Task: estimate the ML-r2SCAN result for amorphous Sr-doped Al2O3 (20 cation % Sr) (remark: a learned potential made the glass).
Answer: static dielectric constant 9

Task: estimate the ML-r2SCAN result for amorphous lanthanum-hafnium-arsenic-selenium (14 at.% La, 6 at.% Hf, 22 at.% As and 58 at.% Se) (remark: a learned potential made the glass).
Answer: static dielectric constant 18

Q: What does ML-r2SCAN give for amorphous W54La24Ti22 oxide (remark: a learned potential made the glass)?
A: The static dielectric constant is 15.

Task: estimate the ML-r2SCAN result for amorphous Ba-Ti-Ge-O (cation ratio Ba:Ti:Ge = 45:36:19) (remark: a learned potential made the glass).
Answer: static dielectric constant 14

Q: What does ML-r2SCAN give for amorphous Si53B38Na9 oxide (remark: a learned potential made the glass)?
A: The static dielectric constant is 4.2.

Task: estimate the ML-r2SCAN result for amorphous P-Si-Mg-O (cation ratio P:Si:Mg = 39:34:27) (remark: a learned potential made the glass).
Answer: static dielectric constant 5.1

Q: What does ML-r2SCAN give for amorphous germanium-silicon-tellurium (4 at.% Ge, 57 at.% Si and 39 at.% Te) (remark: a learned potential made the glass)?
A: The static dielectric constant is 13.

Task: estimate the ML-r2SCAN result for amorphous In89Si4W4S3 oxide (remark: a learned potential made the glass).
Answer: static dielectric constant 16

Task: estimate the ML-r2SCAN result for amorphous antimony-selenium-sulfur (27 at.% Sb, 35 at.% Se and 38 at.% S) (remark: a learned potential made the glass).
Answer: static dielectric constant 18

Q: What does ML-r2SCAN give for amorphous Zr39La20Te41 (remark: a learned potential made the glass)?
A: The static dielectric constant is 21.

Q: What does ML-r2SCAN give for amorphous (Te0.88Zr0.12)O2 (remark: a learned potential made the glass)?
A: The static dielectric constant is 22.

Q: What does ML-r2SCAN give for amorphous Sc82Nb18 oxynitride with 12% N (remark: a learned potential made the glass)?
A: The static dielectric constant is 24.

Task: estimate the ML-r2SCAN result for amorphous (Al0.89Y0.11)2O3 (remark: a learned potential made the glass).
Answer: static dielectric constant 10

Q: What does ML-r2SCAN give for amorphous P27Te51O22 (remark: a learned potential made the glass)?
A: The static dielectric constant is 23.

Task: estimate the ML-r2SCAN result for amorphous In77Ge18Ga5 oxide (remark: a learned potential made the glass).
Answer: static dielectric constant 15

Q: What does ML-r2SCAN give for amorphous In-Sn-Al-O (cation ratio In:Sn:Al = 42:34:24) (remark: a learned potential made the glass)?
A: The static dielectric constant is 14.

Q: What does ML-r2SCAN give for amorphous Al56La29Y15 oxide (remark: a learned potential made the glass)?
A: The static dielectric constant is 15.

Q: What does ML-r2SCAN give for amorphous Ge22.4Sc19O29.3N29.3 (remark: a learned potential made the glass)?
A: The static dielectric constant is 16.

Q: What does ML-r2SCAN give for amorphous germanium-antimony-sulfur (21 at.% Ge, 15 at.% Sb and 64 at.% S) (remark: a learned potential made the glass)?
A: The static dielectric constant is 9.

Q: What does ML-r2SCAN give for amorphous Pb54Nb46 oxynitride with 41% N (remark: a learned potential made the glass)?
A: The static dielectric constant is 28.

Q: What does ML-r2SCAN give for amorphous germanium-tellurium-selenium (32 at.% Ge, 33 at.% Te and 35 at.% Se) (remark: a learned potential made the glass)?
A: The static dielectric constant is 15.

Q: What does ML-r2SCAN give for amorphous Zr45Nb33Mg14Sc8 oxide (remark: a learned potential made the glass)?
A: The static dielectric constant is 22.

Q: What does ML-r2SCAN give for amorphous germanium-tellurium-sulfur (32 at.% Ge, 9 at.% Te and 59 at.% S) (remark: a learned potential made the glass)?
A: The static dielectric constant is 7.3.

Q: What does ML-r2SCAN give for amorphous Ag70Zn26Zr4 oxide (remark: a learned potential made the glass)?
A: The static dielectric constant is 17.

Q: What does ML-r2SCAN give for amorphous Si47B35Al18 oxide (remark: a learned potential made the glass)?
A: The static dielectric constant is 4.1.

Q: What does ML-r2SCAN give for amorphous Ba26Te56Se18 (remark: a learned potential made the glass)?
A: The static dielectric constant is 24.

Task: estimate the ML-r2SCAN result for amorphous Ge16Sb10Se74 (remark: a learned potential made the glass).
Answer: static dielectric constant 11

Task: estimate the ML-r2SCAN result for amorphous Zr-Zn-Ga-Sn-O (cation ratio Zr:Zn:Ga:Sn = 40:37:15:8) (remark: a learned potential made the glass).
Answer: static dielectric constant 18

Q: What does ML-r2SCAN give for amorphous tungsten-arsenic-selenium (35 at.% W, 10 at.% As and 55 at.% Se) (remark: a learned potential made the glass)?
A: The static dielectric constant is 14.

Q: What does ML-r2SCAN give for amorphous germanium-tellurium-selenium (10 at.% Ge, 22 at.% Te and 68 at.% Se) (remark: a learned potential made the glass)?
A: The static dielectric constant is 14.

Q: What does ML-r2SCAN give for amorphous aluminum-oxygen-hydrogen (59 at.% Al, 7 at.% O and 34 at.% H, 2.358 g/cm3) (remark: a learned potential made the glass)?
A: The static dielectric constant is 14.

Task: estimate the ML-r2SCAN result for amorphous Te34.5Sc7.6O13.3N44.6 (remark: a learned potential made the glass).
Answer: static dielectric constant 21